Estimates, from a fitted model

Columns: ML-estimated formation enthalpy [eV/atom]; ML-estimated volume per atom [Å^3]; ML-estimated total thermal conductivity [W m⁻¹ K⁻¹]
SrBSb2ClO7 is -2.15 14.70 2.55
Ga₃S₄ is -1.04 21.8 2.53
Ho₆O₁₀Te₅ is -2.73 17.73 10.8
Li₄O₃ is -1.79 8.45 6.5
NdO₂ is -3.24 13.93 4.62
Br₅Tl₃Zn is -0.97 32.3 0.323
AgF₅NaSc is -3.14 13.62 1.13
F₉ReSr is -2.70 14.14 0.99
AuTl₃ is -0.02 25.7 22.4
B₅O₁₂Sm₃ is -3.28 10.43 5.0
FHg₃ is -0.56 20.6 13.0
GaOs is -0.13 13.88 40.4
Ca₂FFeO₉Si₂Ti is -3.12 11.82 2.26
BiS₀.₇₈Se₀.₂₂I is -0.39 30.4 0.62
RbIn9Co2 is -0.12 24.0 25.0
Li₁.₂₈In₀.₇₂ is -0.26 18.96 46.3